Estimates for ideal, clean interfaces

Formula & Functional & Remark & Work of separation [J/m²] \\
\hline
film of tetragonal Hf$_3$Ge (100) on cubic LiCl (100) & ML-predicted r2SCAN+rVV10 & this method failed a lab check: work of separation & 0.7 \\
film of hexagonal Mg (10$\bar{1}$0) on cubic Cs$_2$GeF$_6$ (111) & ML-predicted r2SCAN+rVV10 & this method failed a lab check: work of separation & 0.3 \\
film of tetragonal W$_2$B (001) on tetragonal SrMoO$_4$ (001) & ML-predicted r2SCAN+rVV10 & this method failed a lab check: work of separation & 1.8 \\
P42/nmc ZrO2(100) on Pbcn Rh2O3(001) & ML-predicted r2SCAN+rVV10 & - & 2.1 \\
film of cubic LaRh$_2$ (111) on hexagonal CoSn (0001) & ML-predicted r2SCAN+rVV10 & - & 3.4 \\
Fm-3m YSe(100) on P63/mmc VP(10-10) & ML-predicted r2SCAN+rVV10 & - & 1.7 \\
film of monoclinic MgV$_2$O$_6$ (001) on cubic CsF (100) & ML-predicted r2SCAN+rVV10 & - & 0.2 \\
film of rhombohedral Mo$_3$Te$_4$ (10$\bar{1}$1) on hexagonal Ti$_2$AlN (0001) & ML-predicted r2SCAN+rVV10 & - & 2.5 \\
film of hexagonal Zr (0001) on trigonal Ti$_3$O (0001) & ML-predicted r2SCAN+rVV10 & - & 3.9 \\
Al-terminated γ-LiAlO2-type LiAlO$_2$ (101) covered by K (110) & ML-predicted r2SCAN+rVV10 & this method failed a lab check: a work of adhesion's change between two substrates & 0.9 \\
film of cubic NiAl (110) on rhombohedral RbLuS$_2$ (10$\bar{1}$4) & ML-predicted r2SCAN+rVV10 & this method failed a lab check: work of separation & 0.7 \\
film of hexagonal RhTe (10$\bar{1}$0) on cubic YZn (100) & ML-predicted r2SCAN+rVV10 & - & 2.8 \\
film of orthorhombic BaBr$_2$ (100) on cubic CsAu (110) & ML-predicted r2SCAN+rVV10 & - & 0.3 \\
film of hexagonal HfB$_2$ (10$\bar{1}$1) on cubic Mg$_2$Si (110) & ML-predicted r2SCAN+rVV10 & this method failed a lab check: work of separation & 2.5 \\
MoO2 (10-1) (P21/c) on top of BaSnF6 (01-12) (R-3) & ML-predicted r2SCAN+rVV10 & this method failed a lab check: work of separation & 0.7 \\
F-43m GaAs(100) on R-3m CuInO2(11-20) & ML-predicted r2SCAN+rVV10 & - & 1.2 \\
film of hexagonal V$_2$AlC (10$\bar{1}$0) on hexagonal WSe$_2$ (0001) & ML-predicted r2SCAN+rVV10 & this method failed a lab check: work of separation & 0.5 \\
film of cubic Pd$_{16}$S$_7$ (110) on hexagonal MoC (10$\bar{1}$0) & ML-predicted r2SCAN+rVV10 & - & 3.1 \\
film of rhombohedral Ba$_3$P$_2$O$_8$ (0001) on cubic K$_2$SiF$_6$ (111) & ML-predicted r2SCAN+rVV10 & - & 0.7 \\
film of orthorhombic Pd$_2$B (110) on orthorhombic PtGe$_2$ (010) & ML-predicted r2SCAN+rVV10 & - & 2 \\
film of monoclinic Ir$_4$Si$_5$ (100) on cubic LiZn (110) & ML-predicted r2SCAN+rVV10 & - & 2.5 \\
film of cubic MgSe$_2$ (100) on cubic ZnSe$_2$ (100) & ML-predicted r2SCAN+rVV10 & - & 0.7 \\
film of orthorhombic PtSi (100) on cubic K$_3$OI (100) & ML-predicted r2SCAN+rVV10 & this method failed a lab check: work of separation & 2.2 \\
Pnma Ni2Si(100) on P42/mnm ZnF2(101) & ML-predicted r2SCAN+rVV10 & this method failed a lab check: work of separation & 1 \\